Estimated by a model fitted to DFT

| Compound | System | Functional | Result |
|---|---|---|---|
| cubic BN | P on B's site next to Sc on B's site | estimated HSE06 | binding energy in the neutral charge state 0.61 eV |
| 3C-SiC | Sc on C's site next to interstitial Be | surrogate HSE06 | binding energy (positive if they attract) (Sc_C(0) + Be_i(+2) → Sc_C–Be_i(+2)) 1.4 eV |